Output of a DFT surrogate for known or invented materials:

Compound, Symmetry, System, Method, Remark, Result
intermetallic TiFeTa₂ (210) surface, "Fm3̄m, no. 225", -, ML-r2SCAN+rVV10, -, work function 4.0 eV
Ir(001) on AlN(101̄0) (wurtzite type), -, -, ML-r2SCAN+rVV10 with HSE06 band edges, -, Schottky barrier to the conduction band 3.4 eV
W₃Bi on an a-Al₂O₃ substrate, -, -, ML-r2SCAN, a learned potential made the glass, rigid work of separation 0.2 J m⁻²
SnSe (tin selenide), "R3̄m, no. 166", -, ML-r2SCAN+rVV10, -, G-modulus 18 GPa
C₁₂As₄V₁₂IF₃₁, "P1, no. 1", -, ML-HSE06+D3, -, estimated Eg 2.1 eV
YMg₂Cr₃S₈ (yttrium magnesium chromium sulfide), "R3̄m, no. 166", -, ML-r2SCAN and HSE06, -, static dielectric constant κ 10
cubic TiC(100) contact to cubic BP(110), -, -, ML-r2SCAN+rVV10 with HSE06 band edges, this method failed a lab check, Schottky barrier to the conduction band 1.0 eV
"amorphous lanthanum silicon oxynitride (Si/(La+Si) = 0.3, N/(N+O) = 0.06)", -, -, ML-HSE06, a learned potential made the glass, estimated energy gap including band tails 4.7 eV
K2La2Zr3O10, P21/c, -, ML-r2SCAN, -, ΔEf -3.4 eV atom⁻¹
CeY₆Fe₄C₈ (cerium yttrium iron carbide), "Fmm2, no. 42", -, ML-r2SCAN, -, Drude plasma energy ħΩ_p 1.4 eV
amorphous Hf₀.₈₇Nb₀.₁₃O₂.₀₆, -, -, ML-r2SCAN, a learned potential made the glass, εs 20
SrBi₂₁P₇F₄₄, "P1̄, no. 2", -, ML-r2SCAN, -, incompressibility 37 GPa
tetragonal Y₂BiO₂(001) on cubic HoTl(100), -, -, ML-r2SCAN+rVV10, this method failed a lab check, W_sep 2.8 J m⁻²
BaNiRhP₂ (barium nickel rhodium phosphide), "I4̄m2, no. 119", -, ML-r2SCAN, -, G-modulus 35 GPa
Ca₅Ta₇Al₃Ga₃O₇, "P2₁, no. 4", -, ML-r2SCAN, -, estimated Eg 0.0 eV
Ag₂Al₂Se₃O, "C2, no. 5", Cl_O, "an ML model of the study of a defect (r2SCAN, against HSE06's band edges)", further charges may be stable, E_f(defect) at EF = (EV + EC)/2 for the most favorable chemical potentials 1.6 eV